Properties predicted by machine learning for possibly hypothetical materials (not calculations):

With ML-hybrid DFT (HSE06), we obtain for the (201) facet of Tm₂CdS₄ in Pnma (from the bulk band edges) (remark: 4f levels left out) a VBM depth below vacuum of 6.8 eV. With an ML model of a learned potential, we obtain for non-crystalline silicon aluminum oxynitride (Al/(Si+Al) = 0.41, N/(N+O) = 0.27) a volumetric mass density of 2.7 g/cc. With ML-DFT (r2SCAN), we obtain for LaYPtCu in Amm2 a bulk elastic modulus of 77 GPa. Calculations on Fm-3m VN(100) on Fm-3m Ag(111) with ML-r²SCAN+rVV10 (remark: this method failed a lab check) yield a separation work of 1.3 J/m². With ML-r²SCAN+rVV10, we obtain for TlLaSe₂ in P6₃/mmc an electron effective mass of 1.2 m0. Calculations on ZrTiCr₂Pd₁₀Se₆ in Pm with ML-DFT (r2SCAN) yield a bulk elastic modulus of 106 GPa. Calculations on Ca₄Hf₃TiAl₄O₁₈ in P1 with ML-DFT (r2SCAN) yield a high-frequency dielectric constant ε_∞ (r2SCAN) of 3.7. Calculations on Co2MnIn in Fm-3m with ML-DFT (r2SCAN) yield a bulk elastic modulus of 139 GPa. Calculations on trigonal La₂O₂S(0001)/orthorhombic P(010) with ML-r²SCAN+rVV10 (remark: this method failed a lab check) yield a separation work of 0.4 J/m². Calculations on crystalline Zn₃Be on Al₂O₃ with ML-DFT (r2SCAN) (remark: a learned potential made the glass; this method failed a lab check) yield a gate electrode EWF of 4.0 eV. Calculations on amorphous Hf49Sr28La19Si4 oxide with ML-r²SCAN+rVV10 (remark: a learned potential made the glass) yield an energy of formation of -3.6 eV atom⁻¹. With ML-r²SCAN+rVV10, we obtain for Cd and Ga on each other's sites in CdGaSbSe in R3m (charge: 0) a formation energy of a close antisite pair of 1.0 eV. With ML-r²SCAN+rVV10 with HSE06 band edges, we obtain for ε-Cu₁₅Si₄(100)/tetragonal AlGaAs₂(100) [zincblende (110)] (remark: this method failed a lab check) an electron Schottky barrier of 0.9 eV. Calculations on the cubic CsPbCl₃(100)/hexagonal BN(0001) interface with ML-r²SCAN+rVV10 with HSE06 band edges yield an E_v(film) - E_v(substrate) of 1.8 eV. Calculations on Fm-3m Cu(111) on P-3m1 Sm2O2S(0001), fit 3 with ML-r²SCAN+rVV10 (remark: this method failed a lab check) yield a separation work of 1.0 J/m². Calculations on Re₃Ba on ZrO₂ with ML-DFT (r2SCAN) (remark: a learned potential made the glass; this method failed a lab check) yield a gate electrode EWF of 3.5 eV. Calculations on ordered Ta₂.₂₅Nb₀.₇₅Sn in P-1 with ML-DFT (r2SCAN) yield an electrical resistivity at 300 K of 165 μΩ·cm. Calculations on fcc Al(110)/hexagonal Ru(0001) with ML-r²SCAN+rVV10 (remark: this method failed a lab check) yield a separation work of 4.4 J/m². With ML-DFT (r2SCAN), we obtain for Sr₃Ti₃Nb₄PtO₂₁ in C2/c an enthalpy of formation of -3.0 eV atom⁻¹. With ML-DFT (r2SCAN), we obtain for Y₂Cu₃Al in P6₃/mmc a plasma frequency ω_p of 3.6 eV. With ML-DFT (r2SCAN), we obtain for the (051) facet of CaMg₅Cu₂ in Immm an E_vac − E_F of 3.4 eV. Calculations on the (013) surface of In2SnF6 in Fmmm (from the bulk band edges) with ML-r²SCAN+rVV10 yield a VBM depth below vacuum of 5.4 eV. Calculations on TaAuBe in Cmcm with ML-DFT (r2SCAN) yield a plasma frequency ω_p of 4.6 eV. With ML-DFT (r2SCAN), we obtain for Zr and Hf on each other's sites in Hf4Zr3N in I4/mmm (charge: 0) a formation energy of a close antisite pair of 0.0 eV. With ML-DFT (r2SCAN), we obtain for the (112) facet of Mg₄RhZn in I4/mcm a F adsorption energy (r2SCAN) of -2.4 eV. Calculations on the V_Te defect in BiSiTe₃ in R-3 (in the growth that favours it most) with ML-r²SCAN+rVV10 with HSE06 band edges (remark: further charges may be stable) yield a defect formation energy E^f for a mid-gap Fermi level of 1.6 eV. With ML-r²SCAN+rVV10, we obtain for amorphous As52Se48 (remark: a learned potential made the glass) a volumetric mass density of 4.5 g/cc. Calculations on BaZrWO₆ in P-31c with ML-DFT (r2SCAN) (remark: without LO-TO splitting) yield a maximum zone-center phonon frequency (no LO-TO splitting) of 778 1/cm. Calculations on TlNdAg₂S₃ in Pnma with ML-r²SCAN+rVV10 yield an effective mass of a hole (m*_h) of 1.0 m0. With ML-DFT (r2SCAN), we obtain for Pt₆SiAl₅ in C2/m an enthalpy of formation of -1.0 eV atom⁻¹. Calculations on Sr₃HfO₅ in P4/mmm with ML-DFT (r2SCAN) yield a predicted band gap of 3.3 eV. Calculations on Nb₄Fe₆Co₂Ag₈Sn in P4₃32 with ML-r²SCAN, quasi-harmonic to first order yield an α_V/3 at 300 K (r2SCAN) of 13 ppm/K.